Approximate values from a learned model for possibly hypothetical materials (not first-principles results).

| Compound | Symmetry | System | Theory | Remark | Formation energy E_f of the defect with charge +2 for a Fermi level at the top of the valence band [eV] |
|---|---|---|---|---|---|
| YLu3O6 | Ibam, No. 72 | Va_Y center, growth conditions most conducive to defect formation | ML-r2SCAN with HSE06 band edges | further charges may be stable | 4.69 |
| ordered ZnTe0.5Se0.5 | R3m, No. 160 | Se_i center, growth conditions most conducive to defect formation | ML-r2SCAN+rVV10 with HSE06 band edges | further charges may be stable | 2.87 |
| ordered Ga0.25Al0.75P | P-43m, No. 215 | P_Ga center, growth conditions most conducive to defect formation | ML-r2SCAN with HSE06 band edges | further charges may be stable | -0.65 |
| Cd2Ni3O8 | C2/m, No. 12 | Cd_Ni center, growth conditions most conducive to defect formation | ML-r2SCAN with HSE06 band edges | further charges may be stable | 3.29 |